ML-RPBE gives NbNiSi(103) surface (Pnma) an energy of carbon adsorption with the revised Perdew–Burke–Ernzerhof (RPBE) functional of 1.72 eV.

ML-r2SCAN+rVV10 predicts that amorphous La52W48 oxide (remark: a learned potential made the glass) has a material density of 6.34 g cm⁻³.

ML-r²SCAN predicts that Mg3RhGa (Pmmn) has a ΔEf of -0.35 eV atom⁻¹.

ML-r2SCAN+rVV10 gives Ba2AlAs2 (C2/m) an estimated electronic band gap of 0.00 eV.

ML-r2SCAN+rVV10 gives CuInGe2P4 (Pmn21) (absolute temperature 300 K) a κ_lat without phonon-isotope scattering of 27.1 W/(m K).

ML-r2SCAN with HSE06 band edges gives a ScSi/diamond(111) Schottky junction (remark: this method failed a lab check) an n-type barrier height of 4.07 eV.

ML-r²SCAN predicts that La2Si2O7 (P21/m) (at 300 K) has a κ_lat without phonon-isotope scattering of 1.81 W/(m K).

an ML model of a dielectric-dependent hybrid + SOC gives the junction between Y0.5Bi0.5Sc0.5In0.5O3 and Sr0.5Ca0.5Sn0.25Ti0.75O3, pseudomorphic on Na0.5Ag0.5NbO3(001) (remark: this method failed a lab check) a ΔEv (Y0.5Bi0.5Sc0.5In0.5O3 relative to Sr0.5Ca0.5Sn0.25Ti0.75O3) of 1.14 eV.